Learned estimates of DFT results for real and hypothetical materials (not first-principles results).

formula; space group; functional; minimum unscreened ħω_p over polarizations [eV]
orthorhombic AuGe2Sr; Cmcm, no. 63; ML-r2SCAN; 2.52